CaZrTeO$_6$ (P312), $\mathrm{V_{O}}$[0] defect, O-rich / ML-r2SCAN / defect formation energy 2.97 eV
ZrSi$_2$ (021) on top of cubic ZrO$_2$ (110) / ML-r2SCAN+rVV10 with HSE06 band edges (remark: this method failed a lab check) / electron injection barrier 0.90 eV
MgInGa$_6$ (P4/mmm) / ML-r2SCAN / modulus of rigidity 8.6 GPa
amorphous Se-Sb-Te (35 at.% Sb and 29 at.% Te, balance Se) / ML-r2SCAN+rVV10 (remark: a learned potential made the glass) / formation energy -0.09 eV per atom
SrLaMnSnO$_6$ (P1) / ML-HSE06 / electronic contribution to the dielectric constant 4.49
Cu3In (Fm-3m), neutral In vacancy, In-rich / ML-r2SCAN / defect formation energy 0.88 eV
TiRu/InGaAs$_2$ (110) interface / ML-r2SCAN with HSE06 band edges (remark: this method failed a lab check) / electron injection barrier -0.17 eV
MgHg$_2$Te$_3$ (Imm2), $\mathrm{Hg_{i}}$ defect, in the growth that favours it most / ML-r2SCAN+rVV10 with HSE06 band edges (remark: further charges may be stable) / defect formation energy E^f for a mid-gap Fermi level 1.00 eV
BaV2Ga3Ru6W (P21/m) / ML-r2SCAN / enthalpy of formation -0.34 eV per atom
YSc$_2$Rh (Cmcm) / ML-r2SCAN / enthalpy of formation -0.50 eV per atom
UMoO5 (211) surface (Pcca, #54), from the bulk band edges / ML-HSE06 / VBM depth below vacuum 6.52 eV
a-Ge$_{0.9}$Hf$_{0.1}$O$_{1.22}$N$_{0.52}$/4H-SiC interface / ML-r2SCAN with hybrid band edges (remark: a learned potential made the glass; this method failed a lab check) / electron barrier height -0.15 eV
Mn$_3$Zn$_2$CuAgPt$_2$ (P4mm) / ML-r2SCAN / modulus of rigidity 50 GPa
Ra2In2O7 (Imma), In and Ra on each other's sites, charge: 0 / ML-r2SCAN / site-exchange energy for two neighboring atoms 2.04 eV
interface between Cu$_3$Au (111) and Ca-terminated CaTiO$_3$ (010) / ML-r2SCAN+rVV10 (remark: this method failed a lab check) / interface separation energy 0.92 J m⁻²
Pa(SO4)3 (P63/m), (0001) surface / ML-r2SCAN / surface energy per unit area 0.22 J m⁻²
Fm-3m Li2Te(111) on C2/c CaAl4O7(100) / ML-r2SCAN+rVV10 (remark: this method failed a lab check) / work of separation per unit area 0.82 J m⁻²
MgSe0.75Te0.25/GaSb on GaSb(001) / ML-HSE06 + spin-orbit coupling (remark: this method failed a lab check) / E$_v$(MgSe$_{0.75}$Te$_{0.25}$) - E$_v$(GaSb) -1.91 eV
SrSmAg2 (I212121), neutral Sr vacancy, Sr-rich / ML-r2SCAN / defect formation energy 1.74 eV
Mn$_3$NiCu$_4$ (Cmmm) / ML-r2SCAN / estimated band gap 0.00 eV
interface between Pt (001) and NbB (010) / ML-r2SCAN+rVV10 (remark: this method failed a lab check) / interface separation energy 5.48 J m⁻²
a-Al$_{0.9}$Ti$_{0.1}$O$_{1.45}$/4H-SiC interface / ML-r2SCAN with hybrid band edges (remark: a learned potential made the glass; this method failed a lab check) / electron barrier height 0.73 eV
GeHfO$_3$(301) surface (I4/m) / an ML model of the study of adsorption in HSE06 (starting from r2SCAN's structures) / HSE06 adsorption energy of OH 0.76 eV
Pd$_5$In$_3$/CdS (000$\bar{1}$) interface / ML-r2SCAN / interface energy per unit area 0.77 J m⁻²
BaAg$_2$Ga$_5$ (Immm) / ML-r2SCAN, quasi-harmonic to first order / mean linear thermal expansion coefficient at 300 K from r2SCAN 20.3 ppm/°C
LiCuSb (F$\bar{4}$3m) / ML-r2SCAN / enthalpy of formation -0.33 eV per atom
ZrPd$_3$Si$_2$ (P$\bar{3}$m1) / ML-r2SCAN / enthalpy of formation -0.69 eV per atom
P-6m2 WN(0001) on P63/m Si3N4(10-10) / ML-r2SCAN+rVV10 with HSE06 band edges (remark: this method failed a lab check) / electron injection barrier 3.40 eV
P4mm PbTiO3(100) on I-42m Cu2HgSiTe4(110) / ML-r2SCAN+rVV10 (remark: this method failed a lab check) / work of separation per unit area 0.57 J m⁻²
SrWO$_4$ (Pbcn) / ML-r2SCAN / valence-band hole effective mass 4.1 m_0
β-AlIn$_{0.25}$Ga$_{0.75}$O$_3$/β-AlIn$_{0.5}$Ga$_{0.5}$O$_3$ heterostructure, pseudomorphic on β-Al$_{1.25}$Ga$_{0.75}$O$_3$($\bar{2}$01) / an ML model of a dielectric-dependent hybrid + spin-orbit coupling (remark: this method failed a lab check) / E$_v$(β-AlIn$_{0.25}$Ga$_{0.75}$O$_3$) - E$_v$(β-AlIn$_{0.5}$Ga$_{0.5}$O$_3$) -0.31 eV
Li$_2$PbS$_3$(100) surface (Cmc2$_1$), from the bulk band edges / ML-r2SCAN / VBM depth below vacuum 6.16 eV